Estimated by a model fitted to DFT

{"formula": "cubic YbHg(100)/monoclinic HfS₃(001) stack", "xc": "ML-predicted r2SCAN+rVV10", "remark": "this method failed a lab check: work of separation", "interface separation energy [J m-2]": 2.2}
{"formula": "Pnma IrGe(011) on Fm-3m ScAs(100)", "xc": "ML-predicted r2SCAN+rVV10", "interface separation energy [J m-2]": 1.37}
{"formula": "orthorhombic RuSb₂(110)/cubic Cs₂GeF₆(110) stack", "xc": "ML-predicted r2SCAN+rVV10", "interface separation energy [J m-2]": 0.36}
{"formula": "cubic MgPd(110)/cubic LuIr₂(100) stack", "xc": "ML-predicted r2SCAN+rVV10", "interface separation energy [J m-2]": 3.13}